Properties predicted by machine learning for possibly hypothetical materials (not simulated directly).

When the (100) surface of La3GaSb (lanthanum gallium antimonide) (Pnma) is calculated with ML-r²SCAN, the electron work function is 2.73 eV.
When ZnMgTeS (P3m1) is calculated with ML-r²SCAN, the electronic part of the relative permittivity at the r²SCAN level is 5.51.
We ran ML-r2SCAN+rVV10 on intermetallic Y4Sn3Au2 (Pccm) and found that its free-carrier plasma frequency is 2.34 eV.
When SrPt2SnSb (strontium platinum tin antimonide) (P2_1/m) is calculated with ML-r²SCAN, the estimated band-gap energy is 0.00 eV.